Im-3m Li(110) on P21/c LaVO4(011) was studied in ML-r2SCAN+rVV10 with HSE06 band edges (remark: this method failed a lab check), where its n-type barrier height equals 0.55 eV.
Ca4Ce3PuN8 (space group R-3m, No. 166) was studied in ML-DFT (r2SCAN), where its electron band mass equals 18.0 m₀.
Cl on O's site in As2O5 (space group P-1) was studied in ML-DD-RSH-CAM (remark: further charges may be stable), where its transition level ε(1+/0) measured from the VBM equals 4.85 eV.
the junction between BaHf0.25Ti0.75O3 and strontium hafnate, strained to PbHfO3 (001) was studied in an ML model of a dielectric-dependent hybrid with spin–orbit coupling (remark: this method failed a lab check), where its conduction band offset ΔE_c (positive if lower in BaHf0.25Ti0.75O3) equals 2.41 eV.
Within ML-DFT (r2SCAN), BaCu2SnSe4 (space group I222, No. 23) is found to have a formation enthalpy of -0.84 eV atom⁻¹.
Ta8B11 (space group Imm2, No. 44) was studied in ML-DFT (r2SCAN), where its formation enthalpy equals -0.82 eV atom⁻¹.
TaCoAu (space group I4mm) was studied in ML-DFT (r2SCAN), where its formation enthalpy equals -0.10 eV atom⁻¹.
Within ML-r2SCAN+rVV10, I-42d CdSiAs2(110) on P-3m1 SrZn2As2(0001) (remark: this method failed a lab check) is found to have a work of separation of 0.77 J/m^2.